These calculated values have been blurred a little, so none is exact

We ran approximate HSE06 on Si_Hf bound to a nearest-neighbour Hf vacancy [-4] in HfO2 (polar orthorhombic) and found that its migration barrier (along [1 0 0]) is 3.59 eV.